Machine-learning estimates, not calculations

ZB GaAs, oxygen–tungsten complex (OAs–WGa)
functional: ML-HSE06
binding energy (positive if they attract) (O_As(-1) + W_Ga(0) → O_As–W_Ga(-1)): 1.04 eV